Values estimated by a neural network

With ML-DFT (r2SCAN), we obtain for ZrTa₇Ni₄Ge₄ (Pm3̄n) an estimated bandgap of 0.00 eV.

Calculations on Nb₅B₁₂ (R3̄m) with ML-DFT (r2SCAN) yield an estimated bandgap of 0.00 eV.

Calculations on In₂N₅ (Fmmm) with ML-r2SCAN+rVV10 yield an estimated bandgap of 0.00 eV.

Calculations on Nb₂GaIrPdRuRh₂ (I4/mmm) with ML-DFT (r2SCAN) yield an estimated bandgap of 0.00 eV.